Estimates for ideal, clean interfaces

formula, theory, remark, separation work [J m-2]
Ta2Si(112) (I4/mcm)/ZrS2(0001) (P-3m1) stack, surrogate r2SCAN+rVV10, this method failed a lab check: work of separation, 1.89